Estimates for ideal, clean interfaces

| Compound | Method | Remark | Ideal work of separation [J/m^2] |
|---|---|---|---|
| BaMoO3(100) (Pm-3m) on a SrHg(100) (Pm-3m) substrate | ML-r2SCAN+rVV10 | - | 2.66 |
| dicobalt boride (101) (I4/mcm) on a RbSmS2(10-14) (R-3m) substrate | ML-r2SCAN+rVV10 | this method failed a lab check: work of separation | 1.35 |
| tungsten(110)/bismuth oxychloride (001) (matlockite type) interface | ML-r2SCAN+rVV10 | this method failed a lab check: a work of adhesion's change between two substrates | 0.6 |
| chromium(110)/lead(II) oxide (001) (litharge type) interface | ML-r2SCAN+rVV10 | this method failed a lab check: a work of adhesion's change between two substrates | 0.82 |
| C2/m HgCdO2(11-1) on Cmc21 K2Se3(010) | ML-r2SCAN+rVV10 | - | 0.69 |
| P-421c Pd4Se(001) on Pnma MoO3(100) | ML-r2SCAN+rVV10 | this method failed a lab check: work of separation | 1.04 |
| titanium monoselenide (10-10) (P63/mmc) on a Nb2Se3(10-1) (P21/m) substrate | ML-r2SCAN+rVV10 | - | 0.4 |
| Co2FeGa(100) (Fm-3m) on an indium antimonide (100) (F-43m) substrate | ML-r2SCAN+rVV10 | this method failed a lab check: work of separation | 2.26 |
| Fm-3m NaCl(110) on I4/mmm Sr2ZnN2(001) | ML-r2SCAN+rVV10 | - | 0.48 |
| Ti3Se4(10-10) (P63/m) on a manganese antimonide (10-10) (P63/mmc) substrate | ML-r2SCAN+rVV10 | - | 1.12 |
| tantalum dioxide (110) (P42/mnm) on a tungsten carbide (10-11) (P-6m2) substrate | ML-r2SCAN+rVV10 | - | 2.42 |
| sodium(100) (Im-3m) on an YPd3(110) (Pm-3m) substrate | ML-r2SCAN+rVV10 | - | 1.76 |